# Neural-network predictions for materials that may not exist (not simulated directly)

ML-r2SCAN run on (10-10)-oriented Co6Si2B surface [P-62m, No. 189] finished: workfunction = 4.82 eV